Estimates, from a fitted model

# ML-estimated elastic modulus E [GPa]; ML-estimated linear thermal expansion coefficient [10⁻⁶/K]; ML-estimated Debye temperature [K]
Hf0.11Pt0.89C | 170, 6.4, 291
Na2O3Pb | 100, 20.3, 351
CrPtCu | 200, 11.5, 318
Zr0.03Sc0.97 (P63/mmc) | 76, 10.3, 344
Si4Co5 | 260, 10.8, 556
Fe3Sn0.2Tl0.8 | 120, 14.5, 267
Nb1.9Co1.1 | 210, 9.0, 365
Ag8Ge | 73, 20.9, 203